ML estimates for real and hypothetical materials (not calculations):

We ran ML-r2SCAN+U on Ca<sub>3</sub>Co(SeO<sub>3</sub>)<sub>4</sub> (I4<sub>1</sub>/a, No. 88) and found that its CBM effective mass is 15.5 mₑ.
When MgMn2MoO6 (P21) is calculated with ML-r2SCAN+U, the CBM effective mass is 2.9 mₑ.
We ran ML-DFT-r2SCAN on BaGa2GeS6 (P2/c) and found that its CBM effective mass is 1.00 mₑ.
When Ge<sub>12</sub>H<sub>12</sub>CdN<sub>10</sub>O<sub>2</sub> (P2<sub>1</sub>/c, No. 14) is calculated with ML-r2SCAN+rVV10, the CBM effective mass is 1.04 mₑ.
When TlCaTa<sub>2</sub>O<sub>6</sub>F (Imma, No. 74) is calculated with ML-DFT-r2SCAN, the CBM effective mass is 0.84 mₑ.
When PtBr2F2 (C2/c) is calculated with ML-DFT-r2SCAN, the CBM effective mass is 1.60 mₑ.
When FrMgVF<sub>6</sub> (Imma, No. 74) is calculated with ML-r2SCAN+U, the CBM effective mass is 24.7 mₑ.
When Yb4Zr3O12 (P1) is calculated with ML-DFT-r2SCAN, the CBM effective mass is 48 mₑ.